Surrogate-model predictions

With ML-estimated HSE, we obtain for a substitutional antimony impurity at the silicon site paired with interstitial sodium in beta-Si$_{3}$N$_{4}$ a binding energy E$_{b}$ (positive means attraction) for Sb$_{Si}^{+1}$ + Na$_{i}^{+1}$ → (Sb$_{Si}$–Na$_{i}$)$^{+2}$ of -0.54 eV.